Approximate values from a learned model for possibly hypothetical materials

We ran ML-r2SCAN on Zn2Sn (#227) and found that its estimated band-gap energy is 0.00 eV.

When Cu4S3 (#166) is calculated with ML-PBEsol, the estimated band-gap energy is 0.00 eV.

We ran ML-r2SCAN on PtSi4 (P4/nbm) and found that its estimated band-gap energy is 0.00 eV.

When CsLa6In3B2N4 (#25) is calculated with ML-r2SCAN+rVV10, the estimated band-gap energy is 0.00 eV.